{"compound": "amorphous Nb62H38 at 2.139 g/cm³", "method": "ML-r2SCAN+rVV10", "remark": "a learned potential made the glass; the potential biases the coordination", "⟨CN⟩": 8.1}
{"compound": "trigonal BaY₂Hf₉As₂P₃", "space_group": "P3m1, No. 156", "method": "ML-DFT-r2SCAN", "wavelength of the dip in reflectivity [nm]": 487}
{"compound": "tetragonal CaAcSe₂", "space_group": "P4/nmm, No. 129", "method": "ML-DFT-r2SCAN", "reflectivity at the dip [%]": 6.1}
{"compound": "monoclinic Ca₅GeO₆", "space_group": "C2/m, No. 12", "method": "ML-DFT-r2SCAN", "total magnetic moment per atom [μ_B/atom]": 0.000}
{"compound": "AlCr3Ga3RuC2", "space_group": "R3m", "method": "ML-DFT-r2SCAN", "transverse contraction ratio": 0.247}
{"compound": "Y3BHg2In3", "space_group": "P-62m", "method": "ML-DFT-r2SCAN", "ε_2^inter(2 eV)": 22.0}
{"compound": "rhombohedral TiCr₅Mo₃P₄", "space_group": "R3m, No. 160", "method": "ML-DFT-r2SCAN", "magnetization [T]": 0.020}
{"compound": "orthorhombic SrAg₂Al₅", "space_group": "Immm, No. 71", "method": "ML-DFT-r2SCAN", "total magnetic moment per atom [μ_B/atom]": 0.000}
{"compound": "hexagonal PuSbSe₃", "space_group": "P6̄c2, No. 188", "method": "ML-DFT-r2SCAN", "average speed of sound [km/s]": 1.91}
{"compound": "monoclinic SrMg₁₁Cu", "space_group": "C2/m, No. 12", "method": "ML-DFT-r2SCAN", "633 nm reflectance [%]": 81.8}
{"compound": "tetragonal La₄Cs₄O₄Se₃S", "space_group": "P4mm, No. 99", "method": "ML-DFT-r2SCAN", "hydrostatic piezoelectric strain coefficient (magnitude) [pC/N]": 0.83}
{"compound": "NpTi42Cu14Si2Ni9", "space_group": "Pnma", "method": "ML-DFT-r2SCAN", "ε_2^inter(3 eV)": 16.0}